# Learned estimates of DFT results for real and hypothetical materials

fcc Pt, dilute In impurity / ML-r2SCAN meta-GGA / enthalpy of solution from the pure element: -1.7 eV
Ag2MgSiSe4 (space group I-4), neutral point defect V_Se, under selenium-rich conditions / ML-r2SCAN meta-GGA / energy of formation: 2.5 eV
Ge7Si9 (space group Pm) / ML-r2SCAN meta-GGA / hole eff. mass: 0.27 m_0
Ba2YMgGa2Pd6 (space group R-3m) / ML-r2SCAN meta-GGA / Drude plasma energy ħΩ_p: 4.0 eV
Bi2MoO6 (space group P42/mnm) / ML-DD-r²SCANH with spin-orbit coupling / predicted electronic band gap: 1.4 eV
In0.1875Ga0.8125Sb/In0.25Ga0.75As on InP(001) / ML-HSE06 + SOC (remark: this method failed a lab check) / ΔEv (In0.1875Ga0.8125Sb relative to In0.25Ga0.75As): 0.8 eV
InGaP (In fraction 0.25)/MgS (substrate: InP(001)) / ML-HSE06 + SOC (remark: this method failed a lab check) / ΔEc (MgS relative to In0.25Ga0.75P): 0.7 eV
KAgUSe3 (space group Cmcm) / ML-r²SCAN and r²SCAN+rVV10 / static εr: 13